crystal	symmetry	system	method	remark	result
FeSi-type PtGa	-	(210) face	ML-r2SCAN	-	surface formation energy 1.35 J/m²
C12H12Br2BaN2O2	P-1	H vacancy	ML-r²SCAN+rVV10 with HSE06 band edges	further charges may be stable	E(0/+) - E$_{VBM}$ 1.42 eV
amorphous 51.3ZrO$_{2}$-41.7HfO$_{2}$-7La$_{2}$O$_{3}$ (mol%)	-	-	ML-r²SCAN+rVV10	a learned potential made the glass	mass density ρ$_{m}$ 7.12 g/cm³
Chevrel-phase HgMo$_{6}$Se$_{8}$	-	-	ML-r²SCAN+rVV10	-	compression modulus 55 GPa
In0.3125Al0.6875As0.25Sb0.75/Cd0.0625Mg0.9375Se on InP(110)	-	-	ML-HSE06 with spin–orbit coupling	this method failed a lab check	VBO (In$_{0.3125}$Al$_{0.6875}$As$_{0.25}$Sb$_{0.75}$ − Cd$_{0.0625}$Mg$_{0.9375}$Se) 2.41 eV
Na$_{2}$Sn(CO$_{3}$)$_{2}$	P2$_{1}$/c, no. 14	at 300 kelvin	ML-r2SCAN	-	lattice thermal conductivity without isotope scattering 1.14 W m⁻¹ K⁻¹
amorphous SiO$_{2}$ with a Mo$_{3}$Mn overlayer	-	-	ML-r2SCAN	a learned potential made the glass	unrelaxed work of adhesion 1.78 J/m²
KBaGeWO$_{5}$N	Imm2, no. 44	-	ML-TASK	-	predicted band gap 3.97 eV
LiCdBe$_{2}$AlS$_{5}$	Cmc2$_{1}$, no. 36	-	ML-HSE06	-	predicted band gap 4.20 eV
intermetallic TaTh$_{2}$	P2$_{1}$/m, no. 11	-	ML-r2SCAN	-	average linear thermal expansion coefficient at 300 K 8.2 ×10⁻⁶ K⁻¹
HfTi2N2	R-3m	-	ML-r2SCAN	-	elastic shear modulus 139 GPa
crystalline WZrC2 on amorphous HfO2	-	-	ML-r2SCAN	a learned potential made the glass	unrelaxed work of adhesion 1.85 J/m²
strontium selenide SrSe$_{2}$	P2$_{1}$/c, no. 14	(110) face, from the bulk band edges	ML-r2SCAN	-	VBM depth below vacuum 4.42 eV
KNa$_{3}$Ac$_{2}$Bi$_{2}$Te$_{8}$	Cc, no. 9	-	ML-r²SCAN+rVV10	-	E$_{f}$ -1.16 eV per atom
amorphous B$_{0.48}$La$_{0.46}$Ba$_{0.06}$O$_{0.862}$N$_{0.406}$	-	-	ML-r²SCAN with HSE06's shift	a learned potential made the glass; this method failed a lab check	predicted Tauc optical gap 3.96 eV
Br6In2U	#14	-	ML-r²SCAN+U+rVV10	-	m$_{h}$* 5.9 m_0
bismuth indium sulfide Bi$_{3}$In$_{5}$S$_{12}$	C2/m, no. 12	bismuth-site lead, under the most favorable growth conditions for the defect	ML-r²SCAN with HSE06 band edges	further charges may be stable	defect formation energy at mid-gap 0.13 eV
Y3Pd4As4	Immm	-	ML-r2SCAN	-	plasma frequency ω$_{p}$ 2.63 eV
MgSc$_{3}$Sn$_{4}$Ir$_{4}$Ru$_{4}$	P-1, no. 2	-	ML-r2SCAN	-	predicted band gap 0.00 eV
amorphous Si$_{0.7}$Y$_{0.24}$Al$_{0.06}$O$_{0.653}$N$_{0.798}$	-	-	ML-r2SCAN	a learned potential made the glass	static dielectric constant 10.6
ZrRhIrZn	F-43m	-	ML-r2SCAN	-	plasma frequency ω$_{p}$ 2.48 eV
intermetallic Sr$_{3}$MgAg$_{3}$	C2/m, no. 12	(10-1) face	ML-RPBE	-	ΔE_COOH* (RPBE) -1.51 eV
In0.625Ga0.375As0.5625P0.4375/GaSb on GaAs(110)	-	-	ML-HSE06 with spin–orbit coupling	this method failed a lab check	VBO (In$_{0.625}$Ga$_{0.375}$As$_{0.5625}$P$_{0.4375}$ − GaSb) -1.12 eV
GePtSi	I41md	(101) surface	ML-r2SCAN	-	surface formation energy 0.85 J/m²